Output of a DFT surrogate for real and hypothetical materials (not simulated directly).

We ran ML-DFT-r2SCAN on orthorhombic TiNiCuGa5 (space group Imm2, no. 44) and found that its hydrostatic bulk modulus is 116 GPa.
When DyCu2Al (space group P63/mmc) is calculated with ML-DFT-r2SCAN, the hydrostatic bulk modulus is 95 GPa.
We ran ML-DFT-r2SCAN on ScRhSi3 (space group I4mm) and found that its hydrostatic bulk modulus is 133 GPa.
When monoclinic Fe(ZrO)2(PO4)2 (space group P2_1/c, no. 14) is calculated with ML-r²SCAN+U, the hydrostatic bulk modulus is 99 GPa.